Predictions of a model fitted to DFT

With ML-r2SCAN+rVV10, we obtain for BiNbF10 in P-1 an enthalpy of formation of -2.7 eV atom⁻¹.